Estimated by a model fitted to DFT

With surrogate HSE06, we obtain for the O_C substitutional defect with F at an interstitial site as its nearest neighbour in 3C-SiC a binding energy (positive if they attract) (between neutral defects) of 4.65 eV.